Surrogate-model predictions

compound & functional & remark & result \\
\hline
orthorhombic NiSi(001) deposited on zircon-type HfSiO$_4$(110) & ML-r2SCAN+rVV10 & this method failed a lab check: work of separation & ideal work of separation (W$_{sep}$) 1 J/m^2 \\
P-3m1 Ba5Nb4O15(0001) on P63/mmc LiNbO2(0001) & ML-r2SCAN+rVV10 & - & ideal work of separation (W$_{sep}$) 2 J/m^2 \\
NiAl(110)/rock salt-structured MgO(110) interface & ML-r2SCAN+rVV10 & this method failed a lab check: a work of adhesion's change between two substrates & separation work 2 J/m^2 \\
monoclinic Pt$_6$Si$_5$(001) deposited on hexagonal MgB$_2$(10$\bar{1}$0) & ML-r2SCAN+rVV10 & - & ideal work of separation (W$_{sep}$) 3.5 J/m^2 \\
tetragonal TaP(001) deposited on hexagonal ZnO(10$\bar{1}$0) & ML-r2SCAN+rVV10 & this method failed a lab check: work of separation & ideal work of separation (W$_{sep}$) 2.9 J/m^2 \\
hexagonal Ti$_2$InN(0001) deposited on tetragonal CrO$_2$(100) & ML-r2SCAN+rVV10 & - & ideal work of separation (W$_{sep}$) 5.4 J/m^2 \\
hexagonal Ti(0001) deposited on trigonal PtSe$_2$(0001) & ML-r2SCAN+rVV10 & - & ideal work of separation (W$_{sep}$) 2.6 J/m^2 \\
orthorhombic BaTiO$_3$(100) deposited on orthorhombic SiS$_2$(110) & ML-r2SCAN+rVV10 & - & ideal work of separation (W$_{sep}$) 0.4 J/m^2 \\
tetragonal Ti$_5$Te$_4$(110) deposited on CsCl-type HoHg(110) & ML-r2SCAN+rVV10 & - & ideal work of separation (W$_{sep}$) 1.4 J/m^2 \\
cubic CdS(100) deposited on rock-salt NiO(100) & ML-r2SCAN+rVV10 & - & ideal work of separation (W$_{sep}$) 1 J/m^2 \\
P63/mmc Er(10-10) on P63/mmc Cd(10-11) & ML-r2SCAN+rVV10 & - & ideal work of separation (W$_{sep}$) 2.3 J/m^2 \\
hexagonal Tm(10$\bar{1}$0) deposited on tetragonal Ba$_2$Nb$_5$O$_9$(001) & ML-r2SCAN+rVV10 & - & ideal work of separation (W$_{sep}$) 2.8 J/m^2 \\